Approximate values from a learned model

Within ML-r2SCAN meta-GGA, a largely disordered CrHf/amorphous ZrO$_2$ stack (remark: a learned potential made the glass; this method failed a lab check) is found to have an effective work function of the metal on the dielectric of 3.6 eV.

Al (110) grown on SrTiO$_3$ (100) was studied in ML-r2SCAN+rVV10 (remark: this method failed a lab check), where its ideal work of separation equals 1.6 J m⁻².

the single-layer SnSe$_2$/Ti (0001) interface was studied in ML-r2SCAN+rVV10 with HSE06 band edges (remark: this method failed a lab check), where its electron barrier height equals 0.7 eV.

Within ML-r2SCAN meta-GGA, cubic KCd$_{13}$ (space group Fm$\bar{3}$c, cubic) is found to have an estimated band gap E$_g$ of 0.0 eV.

monoclinic Y$_3$Cr$_3$Sn$_2$S$_{16}$ (space group C2, monoclinic) was studied in ML-HSE06 hybrid DFT, where its estimated band gap E$_g$ equals 0.5 eV.

Zr3IrAu5 (space group P-62m) was studied in ML-r2SCAN meta-GGA, where its intraband plasma frequency equals 3.1 eV.

Ba2ScNi8P5Pd8 (space group I-4m2) was studied in ML-r2SCAN meta-GGA, where its compression modulus equals 131 GPa.

Within ML-r2SCAN+rVV10, monoclinic Na$_8$O$_3$Br$_2$ (space group C2/m, monoclinic) is found to have an effective mass of a hole (m*$_h$) of 11 m_0.

Within ML-r2SCAN+rVV10 with HSE06 band edges, the single-layer SnS/Al (100) interface (remark: this method failed a lab check) is found to have an electron barrier height of 0.9 eV.

Within ML-r2SCAN+rVV10, monoclinic Bi$_2$PdHfSe$_6$ (space group C2/m, monoclinic) is found to have an effective mass of a hole (m*$_h$) of 0.8 m_0.

Within ML-r2SCAN meta-GGA, triclinic K$_2$In$_2$B$_2$P$_4$O$_{16}$(OH)$_2$ (space group P$\bar{1}$, triclinic) is found to have an effective mass of a hole (m*$_h$) of 8 m_0.

Within ML-r2SCAN with HSE06 band edges, Sc$_5$Si$_3$ on Si (001), with segregated Cl (remark: this method failed a lab check) is found to have an electron barrier height of 0.2 eV.

The (110) surface plane of orthorhombic ZrPaCoIr$_3$ (space group Cmcm, orthorhombic) was studied in ML-r2SCAN meta-GGA, where its vacuum work function equals 3.8 eV.

Migration of the tantalum interstitial in orthorhombic copper(II) tantalate (space group Immm, orthorhombic) (ion charge: 2, path: the easiest) was studied in ML-HSE06 on a learned potential's paths, where its activation barrier for hopping equals 2.3 eV.

Within ML-r2SCAN+rVV10 with HSE06 band edges, a TeO$_2$ (101)/RuP$_2$ (010) heterostructure is found to have a valence band offset (TeO$_2$ relative to RuP$_2$) of -1.5 eV.

Within ML-r2SCAN meta-GGA, K-doped Ir at 600 K is found to have a Gibbs energy of GB segregation of -2.1 eV.